Estimates, from a fitted model

For each compound: ML-estimated formation enthalpy [eV/atom]; ML-estimated thermal conductivity [W/mK]; ML-estimated bulk modulus [gigapascals]; ML-estimated Debye temperature [K]; ML-estimated highest phonon frequency [wavenumbers]
TbW2 | 0.04 19.0 168 257 254
CaInO4 | -1.89 3.72 126 438 761
Er5Al3 | -0.42 3.47 64 243 258
NaYMgWO6 | -2.89 2.73 131 469 833
KYbBr4 | -2.08 0.83 15.2 134 194
Te2Fe2O9 | -1.35 10.8 156 518 827
Ge4Rh3 | -0.48 10.3 150 328 286
Rb2SnF6 | -2.97 2.34 23.5 218 563